Surrogate-model predictions

ML-HSE06 gives a nearest-neighbor Beᵢ–Te_P pair in zinc-blende GaP a pairing energy for Te_P• + Beᵢ•• ⇌ (Te_P-Beᵢ)••• (positive = bound) of -0.92 eV. ML-predicted HSE06 predicts that interstitial C next to interstitial N in cubic Y2O3 in Ia-3 has a pairing energy for Cᵢ′′ + Nᵢ′ ⇌ (Cᵢ-Nᵢ)′′′ (positive = bound) of 0.52 eV.